Properties predicted by machine learning for real and hypothetical materials:

| Compound | Method | Remark | Result |
|---|---|---|---|
| Cmc21 Si2N2O(110) on F-43m InP(100), fit 2 | ML-r2SCAN+rVV10 with HSE06 band edges | - | valence-band edge of Si2N2O above that of InP -1.70 eV |
| cubic RuS2(100)/cubic InAs(110) stack | ML-r2SCAN+rVV10 with HSE06 band edges | - | valence-band edge of RuS2 above that of InAs -0.75 eV |
| tetragonal AlGaAs2(100) [zincblende (110)]/monoclinic As2Te3(001) stack | ML-r2SCAN+rVV10 with HSE06 band edges | - | valence-band edge of AlGaAs2 above that of As2Te3 -0.25 eV |
| hexagonal WSe2(0001)/tetragonal CdSnAs2(101) stack, fit 2 | ML-r2SCAN+rVV10 with HSE06 band edges | - | valence-band edge of WSe2 above that of CdSnAs2 -0.29 eV |
| cubic BaO(100)/SiC(110) [F-43m] stack | ML-r2SCAN+rVV10 with HSE06 band edges | - | valence-band edge of BaO above that of SiC -0.20 eV |
| sulvanite-type Cu3VSe4(110)/hexagonal MoTe2(0001) stack | ML-r2SCAN+rVV10 with HSE06 band edges | - | valence-band edge of Cu3VSe4 above that of MoTe2 0.46 eV |
| I4/mmm La2O2Te(101) on Fd-3m Si(110) | ML-r2SCAN+rVV10 with HSE06 band edges | - | valence-band edge of La2O2Te above that of Si 0.30 eV |
| cubic GeTe(111)/cubic ZnS(110) stack | ML-r2SCAN+rVV10 with HSE06 band edges | - | valence-band edge of GeTe above that of ZnS 1.98 eV |
| trigonal MgCl2(0001)/cubic SrZrO3(110) stack, fit 2 | ML-r2SCAN+rVV10 with HSE06 band edges | - | valence-band edge of MgCl2 above that of SrZrO3 -2.17 eV |
| hexagonal CdSe(11-20)/loellingite FeAs2(010) stack | ML-r2SCAN+rVV10 with HSE06 band edges | - | valence-band edge of CdSe above that of FeAs2 -0.46 eV |
| rhombohedral Sr3P2O8(01-15)/cubic BP(110) stack | ML-r2SCAN+rVV10 with HSE06 band edges | - | valence-band edge of Sr3P2O8 above that of BP -3.42 eV |
| cubic SrSe(100)/tetragonal NiF2(100) stack | ML-r2SCAN+rVV10 with HSE06 band edges | - | valence-band edge of SrSe above that of NiF2 2.97 eV |
| trigonal CaMg2Sb2(0001)/half-Heusler ZrCoBi(100) stack, fit 2 | ML-r2SCAN+rVV10 with HSE06 band edges | - | valence-band edge of CaMg2Sb2 above that of ZrCoBi 0.12 eV |
| I4/mmm Ca2ZnN2(001) on Pmc21 AlGaN2(010) [wurtzite (10-10)] | ML-r2SCAN+rVV10 with HSE06 band edges | - | valence-band edge of Ca2ZnN2 above that of AlGaN2 1.33 eV |
| scheelite-type CaWO4(101)/cubic Xe(100) stack | ML-r2SCAN+rVV10 with HSE06 band edges | - | valence-band edge of CaWO4 above that of Xe 1.14 eV |
| cubic BP(110)/orthorhombic Ag5SbS4(110) stack, fit 2 | ML-r2SCAN+rVV10 with HSE06 band edges | - | valence-band edge of BP above that of Ag5SbS4 0.14 eV |
| Fd-3m MgIn2S4(100) on F-43m BeTe(110) | ML-r2SCAN+rVV10 with HSE06 band edges | - | valence-band edge of MgIn2S4 above that of BeTe -2.03 eV |
| cubic GaSb(100)/orthorhombic Li2PdO2(001) stack | ML-r2SCAN+rVV10 with HSE06 band edges | - | valence-band edge of GaSb above that of Li2PdO2 2.33 eV |
| cation-ordered rock-salt Li3NbO4(100)/monoclinic BiVO4(11-1) stack | ML-r2SCAN+rVV10 with HSE06 band edges | - | valence-band edge of Li3NbO4 above that of BiVO4 -0.88 eV |
| A-Nd2O3(01-11)/palmierite-type Sr3V2O8(0001) stack | ML-r2SCAN+rVV10 with HSE06 band edges | 4f levels left out | valence-band edge of Nd2O3 above that of Sr3V2O8 1.19 eV |
| Fm-3m ZrO2(111) on Pnma PrScO3(001) | ML-r2SCAN+rVV10 with HSE06 band edges | 4f levels left out | valence-band edge of ZrO2 above that of PrScO3 0.00 eV |
| cubic MgSe2(100)/monoclinic Ag2SiS3(001) stack | ML-r2SCAN+rVV10 with HSE06 band edges | - | valence-band edge of MgSe2 above that of Ag2SiS3 0.13 eV |
| SiO2(101) [P4_12_12]/rhombohedral Bi2GeTe4(0001) stack, fit 2 | ML-r2SCAN+rVV10 with HSE06 band edges | - | valence-band edge of SiO2 above that of Bi2GeTe4 -3.75 eV |
| Pmc21 AlInN2(100) [wurtzite (11-20)] on Ia-3 Y2O3(110) | ML-r2SCAN+rVV10 with HSE06 band edges | - | valence-band edge of AlInN2 above that of Y2O3 1.68 eV |
| orthorhombic TiP2S6(110)/cubic InP(100) stack, fit 2 | ML-r2SCAN+rVV10 with HSE06 band edges | - | valence-band edge of TiP2S6 above that of InP -1.33 eV |
| P4/nmm LiOH(001) on Amm2 BaTiO3(100), fit 3 | ML-r2SCAN+rVV10 with HSE06 band edges | - | valence-band edge of LiOH above that of BaTiO3 -0.64 eV |
| Pca21 HfO2(100) on R-3m Bi2GeTe4(0001) | ML-r2SCAN+rVV10 with HSE06 band edges | - | valence-band edge of HfO2 above that of Bi2GeTe4 -3.14 eV |
| B1 NaH(100)/P-AuBr(001) stack | ML-r2SCAN+rVV10 with HSE06 band edges | - | valence-band edge of NaH above that of AuBr 0.55 eV |
| matlockite-type CaHBr(001)/orthorhombic BaZnF4(010) stack | ML-r2SCAN+rVV10 with HSE06 band edges | - | valence-band edge of CaHBr above that of BaZnF4 2.07 eV |
| tetragonal CuGaSe2(110)/hexagonal ZnO(0001)A stack, fit 2 | ML-r2SCAN+rVV10 with HSE06 band edges | - | valence-band edge of CuGaSe2 above that of ZnO 1.69 eV |
| M-GdNbO4(110)/orthorhombic ZnCl2(010) stack | ML-r2SCAN+rVV10 with HSE06 band edges | 4f levels left out | valence-band edge of GdNbO4 above that of ZnCl2 0.44 eV |
| orthorhombic Na2PtO2(001)/tetragonal RbAlF4(001) stack | ML-r2SCAN+rVV10 with HSE06 band edges | - | valence-band edge of Na2PtO2 above that of RbAlF4 5.31 eV |